# Approximate values from a learned model for materials that may not exist

Crystal & Space group & Case & Method & Remark & Result \\
\hline
SrGd2Be2Co6O15 & P21 & at 300 K & ML-r2SCAN meta-GGA & - & lattice thermal conductivity κl in the absence of isotopic disorder 5.4 W/m-K \\
tetragonal NbRu(101) on rhombohedral AgScO2(01-12) & - & - & ML-r2SCAN+rVV10 with HSE06 band edges & this method failed a lab check & electron injection barrier 0.97 eV \\
a-Si14.6Ta14.2Y7.7O38.1N25.4 & - & - & ML-r2SCAN meta-GGA & a learned potential made the glass & E_form -2.29 eV atom⁻¹ \\
RaNbO3 & P1, triclinic & - & ML-HSE06 hybrid DFT & - & predicted band gap Eg 0.55 eV \\
a-Si32.4Sr1.4O66.2 & - & - & ML-r2SCAN meta-GGA & a learned potential made the glass & predicted bandgap energy with band tails included 4.79 eV \\
Tl(0001) coating on Ga2O3(0001) (corundum type) & - & - & ML-r2SCAN+rVV10 & this method failed a lab check & work of separation W_sep 0.81 J m⁻² \\
Rb5AuBr4 & I4/mmm, tetragonal & - & ML-r2SCAN+rVV10 & - & electron band mass 0.56 m0 \\
MgS0.4375Se0.5Te0.0625/ZnxCd1−xS (x = 0.0625) interface, pseudomorphic on ZnTe(110) & - & - & ML-HSE06 with spin–orbit coupling & this method failed a lab check & VBO (MgS0.4375Se0.5Te0.0625 relative to Zn0.0625Cd0.9375S) -0.05 eV \\
a-Al29.4Sn8.8O61.8 & - & - & ML-r2SCAN+rVV10 & a learned potential made the glass & E_form -2.79 eV atom⁻¹ \\
Na2HfO3(101) surface & Pnma, orthorhombic & - & ML-r2SCAN+rVV10 & - & E_vac − E_VBM 4.41 eV \\
Ag4FeGe2S7 & C2, monoclinic & - & ML-r2SCAN meta-GGA & without LO-TO splitting & highest-frequency Γ mode without LO–TO splitting 386 cm⁻¹ \\
β-Cd3TeO6 & - & - & ML-r2SCAN+U and HSE06 & - & static relative permittivity 10.9 \\
In2S3 & Cc & S vacancy, in the growth that favours it most & ML-r2SCAN+rVV10 with HSE06 band edges & further charges may be stable & E_form (EF at midgap) 0.67 eV \\
CuNb2O6(001) surface & C2/m, monoclinic & - & ML-r2SCAN+U & - & E_vac − E_VBM 7.35 eV \\
amorphous germanium-silicon-arsenic-selenium (25 at.% Ge, 8 at.% Si, 10 at.% As and 57 at.% Se) & - & - & an ML model of a learned potential & - & mass per unit volume 4.07 g/cm3 \\
amorphous Ta54Ti35Ge11 oxide & - & - & ML-r2SCAN with HSE06's shift & a learned potential made the glass; this method failed a lab check & predicted Tauc bandgap Eg 4.35 eV \\
Cu3Al & Pmmn & (102) surface & ML-r2SCAN meta-GGA & - & vacuum work function 4.64 eV \\
Pm-3m TiRu(111) on Cm AlGa3N4(010) [wurtzite (11-20)] & - & - & ML-r2SCAN+rVV10 with HSE06 band edges & this method failed a lab check & electron injection barrier 1.39 eV \\
VOBr(010) surface & Pmmn, orthorhombic & - & ML-r2SCAN meta-GGA & - & E_vac − E_VBM 5.78 eV \\
Ca2AlN2H(103) surface & Pnma, orthorhombic & from the bulk band edges & ML-r2SCAN meta-GGA & - & E_vac − E_VBM 3.67 eV \\
HfC2 & I4/mcm & (213) surface & ML-r2SCAN meta-GGA & - & E_surf 1.71 J m⁻² \\
C12H28BrP & I-4, tetragonal & - & ML-HSE06 hybrid DFT & - & predicted band gap Eg 5.76 eV \\
Zr4NiP(102) surface & P4/mcc, tetragonal & - & ML-r2SCAN meta-GGA & - & vacuum work function 3.53 eV \\
rhombohedral MoS2(0001)/orthorhombic SiSe2(110) stack & - & - & ML-r2SCAN+rVV10 with HSE06 band edges & - & VBO (MoS2 relative to SiSe2) 0.66 eV \\